Output of a DFT surrogate for possibly hypothetical materials (not calculations).

HfAs2O5 in P21/c was studied in ML-r2SCAN+U+rVV10, where its formation enthalpy equals -2.28 eV per atom.
Bi$_{2}$GaMg$_{6}$ in P$\bar{6}$2m was studied in ML-DFT (r2SCAN), where its formation enthalpy equals -0.18 eV per atom.
TlZnHgF5 in P2 was studied in ML-DFT (r2SCAN), where its formation enthalpy equals -2.05 eV per atom.
RbGa3Cl8 in P-42c was studied in ML-r2SCAN+rVV10, where its formation enthalpy equals -1.49 eV per atom.